Estimates from a network trained on simulations for real and hypothetical materials

ML-r2SCAN gives CuCeS$_{2}$ in Pnma a hole mass of 13 m_e.

an ML model of a dielectric-dependent hybrid with spin–orbit coupling gives strontium titanate/YLu$_{0.5}$Sc$_{0.5}$O$_{3}$, pseudomorphic on Ca$_{0.5}$Pb$_{0.5}$TiO$_{3}$(001) (remark: this method failed a lab check) a hole barrier from the first layer into the second of -0.1 eV.